Output of a DFT surrogate for materials that may not exist (not calculations).

[ML-hybrid DFT (HSE06)] Zn3Ga2Cu6SnO12 in #111: estimated energy band gap = 0.42 eV
[an ML model of the study of a defect (r2SCAN+rVV10, against HSE06's band edges)] MgIn2SnAs4 in I-42m, interstitial H (remark: further charges may be stable): defect formation enthalpy at mid-gap EF under the growth conditions most favourable to the defect = 1.35 eV
[ML-r2SCAN+rVV10] Ni(110) with a CaF2(110) overlayer (remark: this method failed a lab check): work per unit area to separate the interface into two free surfaces = 1.28 J m⁻²
[ML-DFT (r2SCAN)] Na6(SiO4)(SiO3) in #7, (102) facet: surface formation energy = 0.66 J m⁻²
[ML-r2SCAN+rVV10] lutetium lithium fluoride (LiLuF4) in #141, (116) facet: surface formation energy = 0.72 J m⁻²
[an ML model of the study of a defect (r2SCAN, against HSE06's band edges)] ScInTe3 in #62, H(i) defect (remark: further charges may be stable): defect formation enthalpy at mid-gap EF under the growth conditions most favourable to the defect = 1.68 eV
[ML-r2SCAN+rVV10] CdP3HF16 in Fmm2 (remark: without LO-TO splitting): highest Γ-point phonon frequency = 1560 cm^-1
[ML-r2SCAN+U and HSE06] SrMgZnF6 in #163: static dielectric constant κ = 6.6
[ML-r2SCAN+D3] a-Se0.25Si0.21Te0.21Sb0.17Ge0.16 (remark: a learned potential made the glass): formation energy E_f = -0.04 eV per atom
[ML-DFT (r2SCAN)] SrZrO3 in C2221, (010) surface, from the bulk band edges: ionization energy = 5.07 eV
[ML-DFT (PBEsol)] InGe2 in I41/amd, (107) surface: surface formation energy = 0.59 J m⁻²
[ML-r2SCAN+rVV10] InCrNbO7 in #2 (remark: without LO-TO splitting): highest Γ-point phonon frequency = 1021 cm^-1
[ML-hybrid DFT (HSE06)] Lu7AlO12 in #148: formation energy = -3.60 eV per atom
[an ML model of the study of adsorption in HSE06+D4 (starting from r2SCAN's structures)] Lu3MgZn2Ga3O12 in #12, (001) facet: HSE06-D4 Ead of F = 1.53 eV
[ML-DFT (r2SCAN)] Dy3InC in #221: intrinsic resistivity at 300 K = 63 μΩ-cm
[ML-DFT (r2SCAN)] Ca3GaP3 in #64: bulk modulus K = 57 GPa